According to ML-DFT-r2SCAN, monoclinic Ca2SiO4 (P2_1/c, #14) has an average electron effective mass of 0.52 m₀.
At the ML-DFT-r2SCAN level, tetragonal NbCrCo2 (P4/mmm, #123) shows a predicted energy gap of 0.00 eV.
At the ML-r²SCAN+rVV10 with HSE06 band edges level, Al4C3(0001) grown on La4Ti3O12(10-14) shows a band offset VBM(Al4C3) − VBM(La4Ti3O12) of 2.74 eV.
According to ML-DFT-r2SCAN, the (010) surface of orthorhombic BeRuO3 (Pnma, #62) has a surface energy of 1.40 J/m².
According to ML-DFT-r2SCAN, copper containing dissolved technetium at 450 kelvin has a ΔG_seg at grain boundaries of -0.30 eV.
At the ML-DFT-r2SCAN level, the (30-1) surface of monoclinic Y2Ta2SnGePt4 (C2, #5) shows a surface energy of 1.79 J/m².
At the ML-DFT-HSE06 level, monoclinic Rb2PaI4Cl2 (C2/m, #12) shows a predicted energy gap of 3.13 eV.
According to ML-r²SCAN+rVV10 with HSE06 band edges, Cu2CdSnS4(001) grown on BaSnO3(100) has a band offset VBM(Cu2CdSnS4) − VBM(BaSnO3) of 1.09 eV.